Machine-learning estimates (not first-principles results).

With ML-r2SCAN with HSE06 band edges, we obtain for Mg on top of H-terminated diamond(100) (remark: this method failed a lab check) an electron injection barrier of 4.76 eV. With ML-r2SCAN with HSE06 band edges, we obtain for ScNi5 on top of Ge(100) (remark: this method failed a lab check) an electron injection barrier of 0.41 eV. Calculations on RhGa on c-BN(110) with ML-r2SCAN with HSE06 band edges (remark: this method failed a lab check) yield an electron injection barrier of 2.68 eV. With ML-r2SCAN with HSE06 band edges, we obtain for ReB2 on top of ZnO(0001) (remark: this method failed a lab check) an electron injection barrier of -0.99 eV. Calculations on GdSi2 on top of β-Ga2O3(100) with ML-r2SCAN with HSE06 band edges (remark: this method failed a lab check; 4f levels left out) yield an electron injection barrier of 0.15 eV. Calculations on Ni3B on top of Ge(100) with ML-r2SCAN with HSE06 band edges (remark: this method failed a lab check) yield an electron injection barrier of 0.58 eV. Calculations on WB2 on CdSe(000-1) with ML-r2SCAN with HSE06 band edges (remark: this method failed a lab check) yield an electron injection barrier of -0.05 eV. With ML-r2SCAN with HSE06 band edges, we obtain for TaMoN on top of 4H-SiC(0001) (remark: this method failed a lab check) an electron injection barrier of 1.16 eV. With ML-r2SCAN with HSE06 band edges, we obtain for PdGa5 on top of GaAs(100) (remark: this method failed a lab check) an electron injection barrier of 0.73 eV. With ML-r2SCAN with HSE06 band edges, we obtain for TaNi2Ga on top of GaN(0001) (remark: this method failed a lab check) an electron injection barrier of 0.67 eV. With ML-r2SCAN with HSE06 band edges, we obtain for C49-TiSi2 on top of β-Ga2O3(010) (remark: this method failed a lab check) an electron injection barrier of 0.17 eV. Calculations on CuAl2 on top of 6H-SiC(000-1) with ML-r2SCAN with HSE06 band edges (remark: this method failed a lab check) yield an electron injection barrier of 2.12 eV.